A fitted model's guesses for real and hypothetical materials:

Crystal  Method  Remark  Separation work [J/m^2]
TaC (001) (rock salt type) covered by Ga (010)  ML-r²SCAN+rVV10  this method failed a lab check  1.60
OsO2 (110) (rutile type) covered by Cd (0001)  ML-r²SCAN+rVV10  this method failed a lab check  1.55
NbSi2 (0001) (C40 type) covered by Ag (001)  ML-r²SCAN+rVV10  this method failed a lab check  2.25
SrF2 (110) (fluorite type) covered by CoAl (110)  ML-r²SCAN+rVV10  this method failed a lab check  0.48
Ta2C (01−12) (anti-CdI2 type) covered by Ag (111)  ML-r²SCAN+rVV10  this method failed a lab check  2.64
BaO-terminated BaSnO3 (001) (cubic perovskite type) covered by TiAl (101)  ML-r²SCAN+rVV10  this method failed a lab check  1.01
PdCoO2 (01−12) (delafossite type) covered by Ru (0001)  ML-r²SCAN+rVV10  this method failed a lab check  2.74
Ti-terminated Ti2GaC (0001) (211 MAX type) covered by Au (001)  ML-r²SCAN+rVV10  this method failed a lab check  4.45